At the ML-r2SCAN level, BaOs4B4 (P42/n, #86) shows a smallest principal plasma frequency of 1.85 eV.
At the ML-r²SCAN+U and HSE06 level, SrZrN2 (P21/c) shows a clamped-ion polarisability of 9.9 Å³ per formula unit.